Q: What does ML-r2SCAN+rVV10 give for the Rh(001)/Pt2Si(112) (ThH2 structure) interface (remark: this method failed a lab check)?
A: The ideal work of separation (W_sep) is 4.1 J m-2.